Surrogate-model predictions

compound & space group & system & functional & remark & result \\
\hline
quartz-type GeO2 & - & Fe_Ge substitution paired with substitutional Mo on the Ge sublattice & estimated HSE06 & - & charge-conserving binding energy for Fe_Ge(0) + Mo_Ge(+2) → Fe_Ge–Mo_Ge(+2) 0.4 eV \\
zinc-blende AlAs & - & Ba on Al's site next to a vacancy of Al & ML-HSE06 & - & charge-conserving binding energy for Ba_Al(-1) + v_Al(-1) → Ba_Al–v_Al(-2) 0.87 eV \\
HfO2 & P21/c & Si_O with a neighbouring V_O in charge state 0, monoclinic & ML-predicted r2SCAN & - & kinetic barrier to long-range diffusion 2.92 eV \\
InGaZnO4 & P2/m & first-neighbour pair formed by one As atom in place of a host Ga atom and As at a site normally held by Ga, an ordered alloy & estimated HSE06 & shallow levels aren't counted & +2/0 thermodynamic level (from VBM) 2.8 eV \\
tetragonal SrTiO3 & - & single Mg atom replacing Ti and one Be atom in place of a host Sr atom side by side & estimated HSE06 & shallow levels aren't counted & 0/-2 thermodynamic level below the CBM 2.49 eV \\
β-Si3N4 & P63/m & Hf on the Si site paired with a vacant N site & ML-estimated HSE06 & - & equilibrium binding energy at the valence band's top 1.05 eV \\
rutile SnO2 & - & extra, interstitial carbon atom beside sulfur substituting for oxygen & ML-predicted HSE06 & shallow levels aren't counted & +6/+4 thermodynamic level (from VBM) 0.31 eV \\
WSe2 & P63/mmc & Si(i) carrying total charge +2, bulk 2H & estimated r2SCAN & - & diffusion barrier 1.2 eV \\
hexagonal La2O3 & - & one W atom in place of a host La atom directly beside one Li atom in place of a host La atom & surrogate HSE06 & shallow levels aren't counted & -3/-4 charge-state transition energy above the VBM 4.97 eV \\
cubic diamond (C) & - & substitutional O on the C site paired with the Ni_i defect at nearest-neighbour distance & ML-HSE06 & - & energy gain upon O_C(0) + Ni_i(0) → O_C–Ni_i(0) 2.72 eV \\
silicon & - & H interstitial immediately neighbouring the Mn interstitial & surrogate HSE06 & - & binding energy (positive if they attract) (Fermi level at the valence band's top) 0.57 eV \\
zinc-blende GaSb & F-43m & O in place of one Sb atom paired with Zr at a Ga site & ML-estimated HSE06 & - & pair binding energy (O_Sb(+1) + Zr_Ga(+1) → O_Sb–Zr_Ga(+2)) 0.3 eV \\
bixbyite Y2O3 & - & 1NN complex of the Zn-on-Y substitution with N substituting for O & ML-HSE06 & - & equilibrium binding energy at mid-gap 0.27 eV \\
SiC & - & Ni on the C site paired with a C vacancy with charge +2, 3C & ML-r2SCAN & - & migration barrier 5.92 eV \\
zircon-type ZrSiO4 & - & F on O's site next to In on Si's site & ML-predicted HSE06 & - & complex binding energy with E_F at mid-gap 0.98 eV \\
BN & P63/mmc & Pd migration by the interstitial mechanism, hexagonal, charge +2 & ML-predicted r2SCAN & - & migration enthalpy 0.4 eV \\
MgO & Fm-3m & Ge_Mg-Be_i complex & ML-predicted HSE06 & - & binding energy associated with Ge_Mg(-2) + Be_i(0) → Ge_Mg–Be_i(-2) 2 eV \\
wurtzite BeO & - & nearest-neighbour pair of the Ta-on-Be substitution and the Ga_Be substitutional defect & ML-HSE06 & - & reaction energy gain for Ga_Be(-1) + Ta_Be(0) → Ga_Be–Ta_Be(-1) 1.69 eV \\
zinc-blende InP & F-43m & complex of Mo at an In site and S replacing a P atom & ML-estimated HSE06 & - & fixed-charge binding energy for Mo_In(-1) + S_P(+1) → Mo_In–S_P(0) 0.74 eV \\
wurtzite GaN & - & single Li interstitial and one Ge atom in place of a host Ga atom side by side & ML-HSE06 & - & binding energy at E_F = the valence band's top -0.48 eV \\
zinc-blende ZnS & - & Si_i in the +2 charge state & ML-estimated r2SCAN & - & migration barrier 0.89 eV \\
α-quartz SiO2 & P3221 & nearest-neighbor pair of sodium in place of one silicon atom and carbon at a silicon site & surrogate HSE06 & - & binding energy (positive if they attract) (between neutral defects) 1.89 eV \\
β-Ga2O3 & - & nearest-neighbour pair of a vacant Ga site and Se at a site normally held by O & ML-HSE06 & shallow levels aren't counted & ε(+5/+4) above the valence band maximum 1.09 eV \\
c-In2O3 & - & interstitial F beside a Nb_In substitution & ML-HSE06 & shallow levels aren't counted & +2/+1 ionization level above the VBM 0.3 eV \\